Crystal & Theory & Remark & Adhesion energy W$_{ad}$ (capped at twice the metal's surface energy) [J m-2] \\
\hline
CuPd(110) on Ta-ended Ta2N(10−11) (ε-Fe2N structure) & ML-r²SCAN+rVV10 & this method failed a lab check & 3.9 \\
Ta (110)/W-ended tungsten carbide-structured WC (0001) interface & ML-r²SCAN+rVV10 & this method failed a lab check & 6 \\
Na(110) on WSi2(110) (molybdenum disilicide structure) & ML-r²SCAN+rVV10 & this method failed a lab check & 0.5 \\
Ni (001)/ζ-Fe2N-structured Mo$_{2}$C (110) interface & ML-r²SCAN+rVV10 & this method failed a lab check & 4.3 \\
Cr (110)/B-ended aluminium diboride-structured AlB$_{2}$ (0001) interface & ML-r²SCAN+rVV10 & this method failed a lab check & 4.5 \\
Cu$_{3}$Au (111)/Ti-ended 211 MAX-structured Ti$_{2}$AlN (0001) interface & ML-r²SCAN+rVV10 & this method failed a lab check & 3.2 \\
Rh(001) on Ti-ended Ti2SnC(0001) (211 MAX structure) & ML-r²SCAN+rVV10 & this method failed a lab check & 6 \\
Na (110)/Hf-ended orthorhombic perovskite-structured SrHfO$_{3}$ (010) interface & ML-r²SCAN+rVV10 & this method failed a lab check & 0.5 \\
Tl (0001)/rock salt-structured BaO (110) interface & ML-r²SCAN+rVV10 & this method failed a lab check & 0.8 \\
Ag (001)/orthorhombic perovskite-structured SrSnO$_{3}$ (001) interface & ML-r²SCAN+rVV10 & this method failed a lab check & 1.1 \\
Co (0001)/rock salt-structured MgO (110) interface & ML-r²SCAN+rVV10 & this method failed a lab check & 2.0 \\
Sb(0001) on HfC(110) (rock salt structure) & ML-r²SCAN+rVV10 & this method failed a lab check & 0.6 \\
Sn (100)/anti-rutile-structured Ti$_{2}$N (111) interface & ML-r²SCAN+rVV10 & this method failed a lab check & 1.2 \\
Tl (0001)/bismite-structured Bi$_{2}$O$_{3}$ (010) interface & ML-r²SCAN+rVV10 & this method failed a lab check & 0.43 \\
Pd (001)/monoclinic tungsten trioxide-structured WO$_{3}$ (010) interface & ML-r²SCAN+rVV10 & this method failed a lab check & 0.7 \\
Ru (0001)/Mo-ended CuAl2-structured Mo$_{2}$B (001) interface & ML-r²SCAN+rVV10 & this method failed a lab check & 6 \\